Crystal & Space group & System & Method & Remark & Result \\
\hline
Ca$_2$ZnO$_3$ & Imm2, No. 44 & (101) surface & ML-DFT (r2SCAN) & - & surface energy 0.87 J/m2 \\
SrBe$_2$B & Cmmm, No. 65 & (110) surface & ML-r2SCAN+rVV10 & - & surface energy 0.87 J/m2 \\
WRh$_3$ contact on InAlP$_2$ (110) & - & - & ML-DFT (r2SCAN) & - & interface energy 0.38 J/m² \\
C$_2$H$_{11}$Br$_2$O$_4$P & P2$_1$/c, No. 14 & - & ML-r2SCAN+rVV10 & - & mean electron effective mass 1.13 m_e \\
Ba$_5$Pt$_2$Ag & I4/mcm, No. 140 & neutral Ag-site vacancy (V$_\text{Ag}$), Ag-rich limit & ML-DFT (r2SCAN) & - & formation energy 0.63 eV \\
chalcopyrite CuAlTe$_2$ & - & substitutional Eu impurity at the Cu site (Eu$_\text{Cu}$), under the most favorable growth conditions for the defect & ML-r2SCAN+rVV10 with HSE06 band edges & further charges may be stable & formation energy with Fermi level in mid gap 2.57 eV \\
LiCdAlTe3 & Cm & at 300 K & ML-r2SCAN+rVV10 & - & isotopically pure lattice thermal conductivity 4.1 W/(m K) \\
Co (0001) in contact with Ni$_2$B (101) & - & - & ML-r2SCAN+rVV10 & this method failed a lab check & work of separation 4.38 J/m² \\
Sc$_3$Ni$_3$BRu$_3$Pt$_8$ & R3, No. 146 & - & ML-DFT (r2SCAN) & - & plasma frequency 2.47 eV \\
LiCuAl2O4 & P-3m1 & - & ML-DFT (r2SCAN) & - & static dielectric constant 9.4 \\
ZrRh$_3$ (100)/Bi$_2$S$_3$ (100) interface & - & - & ML-r2SCAN+rVV10 with HSE06 band edges & this method failed a lab check & electron barrier 0.17 eV \\
NaSbO$_3$/Ag$_{0.5}$K$_{0.5}$NbO$_3$ heterojunction, (001) orientation, at the in-plane lattice constant of AgNbO$_3$ & - & - & an ML model of a dielectric-dependent hybrid with spin–orbit coupling & this method failed a lab check & electron barrier from the first layer into the second 0.55 eV \\
Ba$_2$AgGe$_3$ & Fmmm, No. 69 & - & ML-DFT (r2SCAN) & - & formation energy -0.61 eV/atom \\
monolayer WSSe (S side down) on Ti2CCl2 & - & - & ML-r2SCAN+rVV10 with HSE06 band edges & this method failed a lab check & electron barrier 0.72 eV \\
Hf$_2$SiN$_4$ & Pnma, No. 62 & - & ML-r2SCAN+rVV10 & - & mean electron effective mass 0.69 m_e \\
Zr & P63/mmc & dilute Sn solute & ML-DFT (r2SCAN) & - & heat of solution from its element -1.29 eV \\